Rough figures, taken from calculations and perturbed at random

approximate hybrid DFT (HSE06) gives Al on Si's site next to O on C's site in 4H-SiC (space group P63mc) a binding energy Eb for n-type limit, EF = Ec (energy cost of separating the pair) of 0.78 eV.